Estimated by a model fitted to DFT

Cmcm YGe3(010)/Cmcm Pd3Te2(021) | surrogate r2SCAN+rVV10 | work of separation: 2.69 J/m²
R-3m PtCoO2(11-20) on Fm-3m ThN(111) | surrogate r2SCAN+rVV10 | work of separation: 4.46 J/m²
Fm-3m Al(100)/Pm-3m ZrRh3(100) | surrogate r2SCAN+rVV10 | work of separation: 6.18 J/m²
Fm-3m YN(100)/Fm-3m CaTe(100) | surrogate r2SCAN+rVV10 | work of separation: 0.49 J/m²
P4_12_12 SiO2(101)/R-3m Ba3V2O8(0001) | surrogate r2SCAN+rVV10 | work of separation: 1.02 J/m²
Fm-3m VH2(110)/P6_3mc BeO(11-20) | surrogate r2SCAN+rVV10 (remark: this method failed a lab check: work of separation) | work of separation: 0.6 J/m²
P-6m2 WC(11-20)/R-3c CaCO3(21-34) | surrogate r2SCAN+rVV10 (remark: this method failed a lab check: work of separation) | work of separation: 0.99 J/m²
Cmcm VB(010)/Pnma CuSbS2(001) | surrogate r2SCAN+rVV10 (remark: this method failed a lab check: work of separation) | work of separation: 2.91 J/m²